Predictions of a model fitted to DFT (not first-principles results):

1. TaFeO4 (Cc, monoclinic), (010)-oriented surface: ML-r2SCAN VBM depth below vacuum 7.0 eV